AlSb0.125As0.875/AlSb0.25As0.75 heterojunction on a (110) GaAs substrate; ML-HSE06+SOC (remark: this method failed a lab check); electron barrier from the first layer into the second: -0.1 eV
In0.5Al0.125Ga0.375As/In0.375Al0.5625Ga0.0625As heterojunction on a (110) GaAs substrate; ML-HSE06+SOC (remark: this method failed a lab check); electron barrier from the first layer into the second: 0.3 eV
InAs/InP0.9375As0.0625 heterojunction on a (001) In0.625Al0.375As substrate; ML-HSE06+SOC (remark: this method failed a lab check); electron barrier from the first layer into the second: 0.5 eV
Cd0.75Zn0.25Se/Al0.5625In0.4375As heterojunction on a (001) In0.875Ga0.125P substrate; ML-HSE06+SOC (remark: this method failed a lab check); electron barrier from the first layer into the second: 0.6 eV
Al0.3125Ga0.6875As/In0.5Al0.125Ga0.375P on GaAs(110); ML-HSE06+SOC (remark: this method failed a lab check); electron barrier from the first layer into the second: 0.0 eV
Al0.875In0.125N/Ga0.875Al0.125N heterojunction on a (0001) Al0.75Ga0.25N substrate; ML-HSE06+SOC (remark: this method failed a lab check); electron barrier from the first layer into the second: -0.4 eV
Ga0.5625In0.4375As/Ge heterojunction on a (001) InP substrate; ML-HSE06+SOC (remark: this method failed a lab check); electron barrier from the first layer into the second: 0.1 eV
GaSb/In0.0625Ga0.9375As0.3125Sb0.6875 heterojunction on a (110) InAs substrate; ML-HSE06+SOC (remark: this method failed a lab check); electron barrier from the first layer into the second: -0.5 eV
In0.3125Ga0.6875As0.125Sb0.875/GaSb0.5As0.5 heterojunction on a (110) GaSb substrate; ML-HSE06+SOC (remark: this method failed a lab check); electron barrier from the first layer into the second: -0.4 eV
In0.1875Al0.125Ga0.6875As0.375P0.625/Al0.0625In0.9375P heterojunction on a (110) Ge substrate; ML-HSE06+SOC (remark: this method failed a lab check); electron barrier from the first layer into the second: -0.3 eV
GaP0.3125As0.6875/Zn0.375Cd0.25Mg0.375Se heterojunction on a (001) In0.9375Ga0.0625P substrate; ML-HSE06+SOC (remark: this method failed a lab check); electron barrier from the first layer into the second: 0.1 eV
Ge0.9375Si0.0625/Si0.875Ge0.03125Sn0.09375 heterojunction on a (001) Si0.25Ge0.75 substrate; ML-HSE06+SOC (remark: this method failed a lab check); electron barrier from the first layer into the second: -0.5 eV
Al0.8125In0.1875Sb/GaAs heterojunction on a (001) AlP0.25Sb0.75 substrate; ML-HSE06+SOC (remark: this method failed a lab check); electron barrier from the first layer into the second: -0.8 eV
AlAs/Ga0.1875Al0.8125As heterojunction on a (001) AlP substrate; ML-HSE06+SOC (remark: this method failed a lab check); electron barrier from the first layer into the second: 0.1 eV
GaSb0.0625As0.9375/GaAs heterojunction on a (001) GaAs substrate; ML-HSE06+SOC (remark: this method failed a lab check); electron barrier from the first layer into the second: 0.0 eV
Al0.125Ga0.875P0.6875Sb0.3125/Ge heterojunction on a (110) Si0.5Ge0.5 substrate; ML-HSE06+SOC (remark: this method failed a lab check); electron barrier from the first layer into the second: -0.1 eV
ZnSe/Si0.96875Sn0.03125 on Si(110); ML-HSE06+SOC (remark: this method failed a lab check); electron barrier from the first layer into the second: -0.3 eV
In0.9375Ga0.0625As0.875P0.125/In0.5Ga0.5As on GaSb(001); ML-HSE06+SOC (remark: this method failed a lab check); electron barrier from the first layer into the second: 0.0 eV
Ga0.375Al0.625As/Si heterojunction on a (001) Si0.78125Ge0.21875 substrate; ML-HSE06+SOC (remark: this method failed a lab check); electron barrier from the first layer into the second: -0.5 eV
InAs/GaSb0.5As0.5 heterojunction on a (001) CdTe substrate; ML-HSE06+SOC (remark: this method failed a lab check); electron barrier from the first layer into the second: 0.3 eV
AlSb/Al0.25Ga0.75Sb on In0.625Al0.375As(001); ML-HSE06+SOC (remark: this method failed a lab check); electron barrier from the first layer into the second: 0.1 eV
In0.25Ga0.75As0.6875Sb0.3125/In0.3125Al0.6875As0.8125Sb0.1875 on GaSb(001); ML-HSE06+SOC (remark: this method failed a lab check); electron barrier from the first layer into the second: 0.6 eV
Mg0.25Zn0.75Se/Al0.4375Ga0.5625As0.4375Sb0.5625 heterojunction on a (110) Ge substrate; ML-HSE06+SOC (remark: this method failed a lab check); electron barrier from the first layer into the second: 0.1 eV
In0.25Ga0.75As/In0.625Ga0.375As0.875Sb0.125 on InAs(001); ML-HSE06+SOC (remark: this method failed a lab check); electron barrier from the first layer into the second: -0.1 eV
In0.375Ga0.625As0.3125Sb0.6875/Ge0.5625Si0.4375 heterojunction on a (001) Si0.75Ge0.25 substrate; ML-HSE06+SOC (remark: this method failed a lab check); electron barrier from the first layer into the second: 0.1 eV
In0.8125Ga0.1875As/In0.0625Al0.9375As on GaAs(001); ML-HSE06+SOC (remark: this method failed a lab check); electron barrier from the first layer into the second: 0.7 eV
In0.9375Al0.0625As0.5625P0.4375/In0.1875Al0.8125As0.4375Sb0.5625 on In0.555Ga0.445As(001); ML-HSE06+SOC (remark: this method failed a lab check); electron barrier from the first layer into the second: 0.9 eV
Sn0.03125Si0.96875/Al0.75Ga0.25As0.375Sb0.625 heterojunction on a (001) InP substrate; ML-HSE06+SOC (remark: this method failed a lab check); electron barrier from the first layer into the second: 1.0 eV
Si0.78125Ge0.125Sn0.09375/Ge0.25Si0.75 heterojunction on a (001) GaAs substrate; ML-HSE06+SOC (remark: this method failed a lab check); electron barrier from the first layer into the second: -0.1 eV
In0.4375Al0.375Ga0.1875As0.375Sb0.625/Al0.6875In0.3125Sb heterojunction on a (001) In0.75Al0.25As substrate; ML-HSE06+SOC (remark: this method failed a lab check); electron barrier from the first layer into the second: 0.3 eV
GaAs0.625Sb0.375/InAs0.0625P0.9375 on GaSb(001); ML-HSE06+SOC (remark: this method failed a lab check); electron barrier from the first layer into the second: 0.1 eV
InP0.8125As0.1875/In0.5Al0.375Ga0.125As heterojunction on a (001) In0.9375Ga0.0625P substrate; ML-HSE06+SOC (remark: this method failed a lab check); electron barrier from the first layer into the second: 0.2 eV